{"formula": "monoclinic ScHgO₂Cl", "sg": "No. 11", "xc": "ML-r2SCAN+rVV10", "formation enthalpy [eV/atom]": -2.26}